Rough figures, taken from calculations and perturbed at random

monoclinic O₂Zr, Sr_Zr–Fᵢ; approximate HSE06 (remark: Sr_Zr–F_i can rearrange into a lower defect; F_i can rearrange into a lower defect); complex binding energy for Fermi level in the middle of the gap (energy released on pairing): 0.44 eV
Ag [Fm-3m], Zr migration by the vacancy mechanism, fcc, on Ag's site, paired with a vacancy of Ag; approximate r2SCAN; Em (3D): 0.72 eV
MgO, diffusion of O-site S via O vacancies, q = 0; approximate r2SCAN; Em (3D): 5.33 eV
baddeleyite-type HfO₂, Mg_Hf–Ti_Hf; approximate HSE06 (remark: Mg_Hf–Ti_Hf(-4) may not be converged); complex binding energy for Mg_Hf⁻² + Ti_Hf⁻² → (Mg_Hf–Ti_Hf)⁻⁴ (energy released on pairing): -0.9 eV